Surrogate-model predictions

Task: estimate the estimated r²SCAN+rVV10 result for P6/mmm YB2(11-20) on Cmcm ZrGe2(021).
Answer: W_sep 2.3 J/m2

Q: What does estimated r²SCAN+rVV10 give for the Al(111) [Fm-3m]/BAs(111)A [F-43m] interface (remark: this method failed a lab check: work of separation)?
A: The W_sep is 1.8 J/m2.